Fe10Pt6C [P4/mmm], (100) surface / ML-DFT-r2SCAN / specific surface energy 2.1 J/m²
ScPtSb (110)/cubic lead titanate (110) heterojunction / ML-r2SCAN+rVV10 with HSE06 band edges / valence band offset ΔEv (positive if lower in PbTiO₃) 2.8 eV
AlGePSr₂ [P2₁/m, #11], nickel incorporated on the germanium sublattice / ML-DFT-HSE06 (remark: further charges may be stable) / acceptor level (0/−1) above Ev 0.4 eV
a-Ge₂₀Si₇Se₅₇S₁₆ (at.%) / ML-r2SCAN+D3 (remark: a learned potential made the glass) / predicted band gap excluding tail states 1.9 eV